# Machine-learning estimates for known or invented materials (not first-principles results)

[ML-r²SCAN] Fe4Zn5 [I4/mmm, #139]: figure of merit ρλ along the optimal transport axis = 9 ×10⁻¹⁶ Ω m²
[ML-r²SCAN] Rh5PdAs [P4/mmm, #123]: figure of merit ρλ along the optimal transport axis = 7 ×10⁻¹⁶ Ω m²